Estimates for ideal, clean interfaces

surrogate r2SCAN+rVV10 predicts that N-terminated Ta₂N(0001) covered by Rh(111) (remark: this method has passed no lab check, and failed one on pairs that react) has an interfacial work of separation of 2.9 J m-2.
surrogate r2SCAN+rVV10 gives cubic ScPt₃(111)/cubic MgAl₂O₄(111) (remark: this method failed a lab check: work of separation) an interfacial work of separation of 2.9 J m-2.
surrogate r2SCAN+rVV10 predicts that rhombohedral RbErO₂(101̄4)/rhombohedral BaNiF₆(101̄0) has an interfacial work of separation of 1.2 J m-2.
surrogate r2SCAN+rVV10 predicts that hexagonal Mg(101̄0)/antifluorite K₂S(111) (remark: this method failed a lab check: work of separation) has an interfacial work of separation of 0.4 J m-2.